Estimated by a model fitted to DFT

InF3(11-20) on top of MgTa2O6(100) | ML-r²SCAN+rVV10 | work per unit area to separate the interface into two free surfaces: 1.79 J/m^2
TiRu(100) on top of TaSe3(10-1) | ML-r²SCAN+rVV10 | work per unit area to separate the interface into two free surfaces: 2.84 J/m^2
P21/m NbSe3(001) on Fm-3m HfC(100) | ML-r²SCAN+rVV10 | work per unit area to separate the interface into two free surfaces: 0.79 J/m^2
C2/c SrAl4O7(001) on Fm-3m SnTe(110) | ML-r²SCAN+rVV10 | work per unit area to separate the interface into two free surfaces: 0.96 J/m^2
CdP2(100) on top of cubic ZrO2(110) | ML-r²SCAN+rVV10 | work per unit area to separate the interface into two free surfaces: 0.95 J/m^2
Mo5Si3(110) on top of HfSi(001) | ML-r²SCAN+rVV10 | work per unit area to separate the interface into two free surfaces: 3.56 J/m^2
Nb6C5(11-1) on top of Nb3Pt(111) | ML-r²SCAN+rVV10 | work per unit area to separate the interface into two free surfaces: 4.32 J/m^2
CoGa3(001) on top of CuCrO2(1-102) | ML-r²SCAN+rVV10 (remark: this method failed a lab check: work of separation) | work per unit area to separate the interface into two free surfaces: 1.53 J/m^2